# Neural-network predictions (not calculations)

[ML-r²SCAN+rVV10] YF3(111)–Ce(111) interface (remark: this method failed a lab check): ideal work of separation = 1.0 J/m2
[ML-r²SCAN+D3] amorphous As51Ge20Te27Se2 (remark: a learned potential made the glass): predicted gap without tail states = 1.1 eV
[ML-r²SCAN+rVV10] CuLaBaS3 (Pnma, #62): me* = 0.8 m0
[ML-r2SCAN meta-GGA] Be5AgTe6 (P42/mmc): predicted energy band gap = 0.0 eV